Surrogate-model predictions

Task: estimate the surrogate DFT-HSE06 result for the (Y$_\text{Si}$–Ga$_\text{Si}$) defect complex in alpha-quartz SiO$_{2}$ in No. 154.
Answer: binding energy (positive if they attract) (between neutral defects) 1.19 eV

Q: What does ML-DFT-HSE06 give for the (Cu$_\text{i}$–W$_\text{Hf}$) defect complex in monoclinic HfO$_{2}$ in No. 14?
A: The binding energy (positive if they attract) (between neutral defects) is 0.96 eV.

Q: What does estimated DFT-HSE06 give for the (N$_\text{i}$–Mg$_\text{Al}$) defect complex in wurtzite AlN?
A: The binding energy (positive if they attract) (Mg_Al(-1) + N_i(-3) → Mg_Al–N_i(-4)) is -1.18 eV.

Task: estimate the ML-DFT-HSE06 result for the (Cr$_\text{i}$–Hf$_\text{Ga}$) defect complex in monoclinic Ga$_{2}$O$_{3}$.
Answer: binding energy (positive if they attract) (Hf_Ga(+1) + Cr_i(+1) → Hf_Ga–Cr_i(+2)) -0.42 eV

Q: What does ML-predicted DFT-HSE06 give for C on N's site next to W on Ga's site in wurtzite GaN in P63mc?
A: The binding energy (positive if they attract) (between neutral defects) is 3.16 eV.